Q: What does ML-r2SCAN+U give for triclinic BaCo2Mo9As2O32 (#2)?
A: The elastic constant (C33) is 69 GPa.